{"formula": "Ca10(PO4)6S", "sg": "P-3, #147", "case": "(2-10)-oriented surface, from the bulk band edges", "xc": "ML-hybrid DFT (HSE06)", "ionization potential [eV]": 5.61}
{"formula": "AlxGa1−xAs (x = 0.375)/Zn0.25Cd0.625Mg0.125S on GaAs(001)", "xc": "ML-HSE06 with spin–orbit coupling", "remark": "this method failed a lab check", "hole barrier from the first layer into the second [eV]": 1.41}
{"formula": "Ta(110) on KBr(110) (rock salt structure)", "xc": "ML-r2SCAN+rVV10 with HSE06 band edges", "electron barrier [eV]": 1.43}
{"formula": "Cs2BeSnTe4", "sg": "Fddd, #70", "xc": "ML-r2SCAN and r2SCAN+rVV10", "static dielectric constant": 8.1}
{"formula": "Ti2N/AlP(001) Schottky contact", "xc": "ML-DFT (r2SCAN)", "interface energy [J/m²]": 1.07}
{"formula": "amorphous Al60Mg30Si10 oxide", "xc": "ML-hybrid DFT (HSE06)", "remark": "a learned potential made the glass", "predicted gap with tail states [eV]": 5.02}
{"formula": "Ge6As2P6Se3", "sg": "Cc, #9", "xc": "ML-r2SCAN+rVV10", "mean lattice thermal conductivity with one isotope of each element at 300 K by the Boltzmann equation in r2SCAN [W/(m K)]": 7.0}
{"formula": "AuAl2(111)/α-In2Se3 monolayer (octahedral In down) contact", "xc": "ML-r2SCAN+rVV10 with HSE06 band edges", "remark": "this method failed a lab check", "electron barrier [eV]": -0.44}
{"formula": "Sr2SiSe4", "sg": "I-42m, #121", "xc": "ML-r2SCAN+rVV10", "hole mass [m_e]": 1.00}
{"formula": "KYSnS3", "sg": "P21/m, #11", "xc": "ML-r2SCAN+rVV10", "hole mass [m_e]": 0.97}
{"formula": "HfPd3C3", "sg": "P63/mmc, #194", "xc": "ML-DFT (r2SCAN)", "predicted band gap [eV]": 0.00}
{"formula": "GaAs0.875Sb0.125/AlAs0.9375P0.0625 on Al0.25Ga0.75As(001)", "xc": "ML-HSE06 with spin–orbit coupling", "remark": "this method failed a lab check", "hole barrier from the first layer into the second [eV]": 0.84}